1. rhombohedral TaSc3C3O (R3m): ML-r2SCAN predicted E_g 0.0 eV
2. zirconium calcium lanthanum oxide glass (Ca/(Zr+Ca+La) = 0.36, La/(Zr+Ca+La) = 0.15): ML-r2SCAN+rVV10 (remark: a learned potential made the glass) mass density (ρ) 4.8 g cm⁻³
3. tetragonal ordered In0.5Ga0.5Sb (P-4m2), H_i defect: an ML model of the study of a defect (r2SCAN+rVV10, against HSE06's band edges) (remark: further charges may be stable) defect formation energy at mid-gap under the most favorable growth conditions 1.8 eV
4. orthorhombic Co2MnRe (Ama2): ML-r2SCAN ħω_p 2.8 eV
5. crystalline Hf3Al–alumina interface, interfacial oxygen 4.5 nm⁻²: ML-r2SCAN (remark: a learned potential made the glass) W_sep (unrelaxed) 2.8 J m⁻²
6. triclinic CdZnCa2Se5(001) (P1), from the bulk band edges: ML-HSE06 ionization potential (IP) 5.7 eV
7. SrMg(TeO3)2 (Pnma), neutral O vacancy, O-rich: ML-r2SCANh formation energy E_f 3.0 eV
8. P4/nmm LaOF(001) on F-43m GaN(110): ML-r2SCAN+rVV10 with HSE06 band edges VBO (film relative to the substrate) -1.2 eV
9. rhombohedral As2Te2S (R-3m), H_i defect: an ML model of the study of a defect (r2SCAN+rVV10, against HSE06's band edges) (remark: further charges may be stable) defect formation energy at mid-gap under the most favorable growth conditions 1.4 eV
10. orthorhombic Nb2TiSb(100) (Ama2): ML-r2SCAN specific surface energy 1.8 J m⁻²
11. SnS2 (P63mc), interstitial H, in the growth that favours it most: ML-r2SCAN+rVV10 with HSE06 band edges (remark: further charges may be stable) energy of defect formation with the Fermi level at the gap centre 0.5 eV
12. orthorhombic Zn3NiSr4 (Pmm2): ML-PBEsol bulk modulus K 28 GPa
13. rhombohedral Sr2AsBr (R-3m): ML-HSE06 predicted E_g 2.0 eV
14. Zn2Ta3O5N3 (Cmc21): ML-PBEsol rigidity modulus 69 GPa
15. niobium digermanide contact to O-terminated diamond(001): ML-r2SCAN interface energy E_int -1.8 J m⁻²
16. gadolinium monosilicide contact to germanium(111): ML-r2SCAN interface energy E_int -0.1 J m⁻²
17. Zn2SeS (Pca21), neutral Se vacancy, Se-rich: ML-r2SCAN formation energy E_f 3.9 eV
18. ML germanium selenide on a cobalt disilicide (111) electrode: ML-r2SCAN+rVV10 with HSE06 band edges (remark: this method failed a lab check) Schottky barrier Φ_n 1.2 eV
19. triclinic Mo2InNaO8 (P-1), Na–Mo antisite pair, charge: 0: ML-r2SCAN swap energy ΔE_swap for two nearby atoms 4.6 eV
20. Mg3CdO4 (Cmmm), O and Mg on each other's sites, charge: 0: ML-r2SCAN swap energy ΔE_swap for two nearby atoms 9.0 eV
21. monoclinic Hf2Sc3N4(110) (C2/m): ML-r2SCAN specific surface energy 1.9 J m⁻²
22. P63/mmc Li3As(0001) on P-3m1 La2O2S(0001): ML-r2SCAN+rVV10 with HSE06 band edges VBO (film relative to the substrate) 2.4 eV
23. rhombohedral Sc3BiTe6 (R3m), V_Te^0 defect, Te-rich: ML-r2SCAN+rVV10 formation energy E_f 1.9 eV
24. orthorhombic La2SrO4 (Pnma), Sr vacancy migration, ion charge: 2, path: the easiest: ML-HSE06 on a learned potential's paths diffusion energy barrier 0.8 eV
25. P6/mmm HfB2(10-11) on R-3m Bi2GeTe4(0001): ML-r2SCAN+rVV10 with HSE06 band edges (remark: this method failed a lab check) Schottky barrier Φ_n -0.5 eV
26. monoclinic SrK2RbCl5 (Cc): ML-HSE06 predicted E_g 6.4 eV
27. aluminum lanthanum hafnium oxide glass (La/(Al+La+Hf) = 0.34, Hf/(Al+La+Hf) = 0.32): ML-r2SCAN+rVV10 (remark: a learned potential made the glass) formation energy E_f -3.6 eV/atom
28. cubic Sm4P2Ir3Ru9 (Fm-3m): ML-r2SCAN ħω_p 2.5 eV
29. triclinic SrSi2B2O8 (P-1), at 300 K: ML-r2SCAN monoisotopic lattice thermal conductivity 6 W/m·K
30. trigonal La2AsS6(10-12) (P-31m): ML-r2SCAN+D4 E_vac − E_F 5.4 eV
31. tetragonal SrB2S4(100) (P4/nbm): ML-r2SCAN+rVV10 specific surface energy 0.4 J m⁻²
32. Fr2LiPS4 (Fddd), (023) surface: ML-r2SCAN+rVV10 ionization potential (IP) 4.6 eV